Output of a DFT surrogate for possibly hypothetical materials (not simulated directly).

the Au(Fe) alloy at 600 K was studied in ML-DFT (r2SCAN), where its grain-boundary segregation free energy ΔG_seg equals -0.10 eV.
glassy silicon potassium phosphorus oxide (Si₀.₅₃K₀.₃₈P₀.₀₉O₁.₄₇₅) was studied in ML-DFT (r2SCAN) (remark: a learned potential made the glass), where its total dielectric constant (electronic + ionic) equals 5.73.
a Na₂S(111)/GaAs(100) heterostructure was studied in ML-r2SCAN+rVV10 with HSE06 band edges, where its valence band offset Ev(Na₂S) − Ev(GaAs) equals -2.07 eV.
Within ML-DFT (r2SCAN), the Ni(Ge) alloy at 500 K is found to have a grain-boundary segregation free energy ΔG_seg of -0.38 eV.
InAs0.75P0.25/Hg0.3125Cd0.6875S on Zn0.75Cd0.25Se(001) was studied in ML-HSE06 + SOC (remark: this method failed a lab check), where its conduction band offset Ec(Hg₀.₃₁₂₅Cd₀.₆₈₇₅S) − Ec(InAs₀.₇₅P₀.₂₅) equals -0.25 eV.
Within ML-r2SCAN+rVV10, the Os(0001)/single-layer HfS₂ junction is found to have an unrelaxed interfacial cleavage energy of 1.40 J m⁻².
Within ML-r2SCAN+D3, glassy Te-Sb-Si-Ge (21 at.% Sb, 14 at.% Si and 12 at.% Ge, balance Te) (remark: a learned potential made the glass) is found to have an energy of formation of 0.05 eV per atom.
NaTa0.5Nb0.5O3/KNbO3 on NdGaO3(001) was studied in an ML model of a dielectric-dependent hybrid + SOC (remark: this method failed a lab check), where its conduction band offset Ec(KNbO₃) − Ec(NaTa₀.₅Nb₀.₅O₃) equals -0.77 eV.